Task: estimate the ML-r²SCAN+rVV10 result for LaReO4(CO3) (P21).
Answer: hole effective mass 12.4 m_e